Estimates, from a fitted model

# ML-estimated volume per atom [Å³]; ML-estimated bulk modulus [GPa]; ML-estimated Debye temperature θ_D [K]; ML-estimated linear coefficient of thermal expansion [10⁻⁶/K]
La2.97Nd0.03PbI3, 38.1, 31, 147, 17.9
KGaGeO4, 15.55, 52, 348, 12.3
B1.5Mo5P1.5, 12.76, 280, 475, 7.1
Ga2H3O2Br3F5, 15.09, 24, 242, 23.2
SnTb2Li2SrS7, 21.7, 50, 286, 14.9
K3InAs2Se8, 30.1, 16, 158, 27.3
cesium metaphosphate, 18.75, 24, 229, 28.4
Ga2SiAu8, 16.78, 130, 145, 17.1